Estimated by a model fitted to DFT

crystal & space group & case & method & remark & result \\
\hline
4H-SiC & - & nearest-neighbour pair of a single C atom replacing Si and Ge on the C sublattice & ML-predicted HSE06 & shallow levels aren't counted & transition level above valence band (+1/0) 0.64 eV \\
BN & F-43m & Re_B-Y_B pair & surrogate HSE06 & shallow levels aren't counted & transition level above valence band (+2/+1) 2.58 eV \\
α-Al2O3 & - & Hf on the Al site next to Mn at an Al site & ML-HSE06 & shallow levels aren't counted & 0/-1 charge-state transition energy above the VBM 6.58 eV \\
monoclinic HfO2 & P21/c & Ba at a Hf site next to an extra, interstitial O atom & surrogate HSE06 & shallow levels aren't counted & transition level above valence band (0/-2) 1.88 eV \\
silicon & - & first-neighbour pair formed by H at an interstitial site and Se substituting for Si & ML-HSE06 & - & energy lowering upon pairing, Se_Si(0) + H_i(+1) → Se_Si–H_i(+1) 1.77 eV \\
monoclinic ZrO2 & P21/c & missing oxygen atom beside a phosphorus atom occupying a zirconium site & surrogate HSE06 & - & association energy for P_Zr(+1) + v_O(0) → P_Zr–v_O(+1) 1.21 eV \\
wurtzite GaN & - & Ca-on-Ga substitution directly beside the C_N substitutional defect & ML-predicted HSE06 & - & binding energy (positive if they attract) (C_N(0) + Ca_Ga(0) → C_N–Ca_Ga(0)) 0.76 eV \\
GaSb & - & Ru on interstitial sites, q = 0, zinc-blende & estimated HSE06 & - & migration enthalpy 0.85 eV \\
α-quartz SiO2 & - & one Cd atom in place of a host Si atom immediately neighbouring substitutional Cu on the Si site & ML-estimated HSE06 & - & binding energy of the 0 complex 1.77 eV \\
rutile GeO2 & - & I_O-Li_Ge pair & surrogate HSE06 & - & reaction energy gain for I_O(+2) + Li_Ge(+1) → I_O–Li_Ge(+3) 4.37 eV \\
wurtzite AlN & - & interstitial Sb atoms with charge +5 & ML-estimated r2SCAN & - & long-range migration barrier 3.13 eV \\
A-type La2O3 & - & C at a site normally held by O with the As-on-O substitution as its nearest neighbour & ML-estimated HSE06 & shallow levels aren't counted & charge transition level (+5/+3) below the conduction band minimum 2.68 eV \\
Hf0.5Zr0.5O2 in hafnia's polar orthorhombic form, with Hf and Zr in alternate (001) planes & - & P at a site normally held by Hf with the P-on-O substitution as its nearest neighbour & ML-predicted HSE06 & - & Fermi-level-dependent binding energy at the host's own trapped hole's level 0.89 eV \\
LaAlO3 & - & interstitial Ga atom in charge state +3, rhombohedral & ML-estimated r2SCAN & - & hopping barrier for long-range diffusion 0.99 eV \\
WSe2 & - & interstitially diffusing Ta, q = +2, bulk 2H & surrogate HSE06 & - & migration barrier 1.76 eV \\
wurtzite ZnO & - & vacant Zn site beside Ca substituting for Zn & surrogate HSE06 & - & binding energy in the neutral charge state 0.41 eV \\
anatase TiO2 & I41/amd & P on the O site paired with a Ni_i interstitial & ML-predicted HSE06 & - & charge-neutral pair binding energy 1.43 eV \\
wurtzite BeO & - & Ge on the Be sublattice in the first coordination shell of the Na_i defect & surrogate HSE06 & - & binding energy when E_F lies at the conduction band's bottom 1.77 eV \\
SiGe, ordered as zinc blende (the real alloy is random) & - & interstitially diffusing Pd [+1] & surrogate HSE06 & - & migration barrier 0.35 eV \\
InGaZnO4 & P2/m & Ga replacing an O atom paired with a Mg_Zn substitution, an ordered alloy & surrogate HSE06 & - & fixed-charge binding energy for Ga_O(+3) + Mg_Zn(0) → Ga_O–Mg_Zn(+3) -0.04 eV \\
β-Si3N4 & - & Sc substituting for Si next to an O atom at an interstitial site & ML-estimated HSE06 & - & binding energy of the complex formed via Sc_Si(0) + O_i(+1) → Sc_Si–O_i(+1) 1.3 eV \\
fluorite CaF2 & - & Ga on the F site paired with N substituting for F & ML-estimated HSE06 & shallow levels aren't counted & +1/0 level relative to the VBM 4.54 eV \\
zinc-blende InP & - & substitutional Mn on the In site in the first coordination shell of the Y-on-In substitution & ML-HSE06 & - & binding energy (positive if they attract) (Mn_In(-1) + Y_In(0) → Mn_In–Y_In(-1)) 0.06 eV \\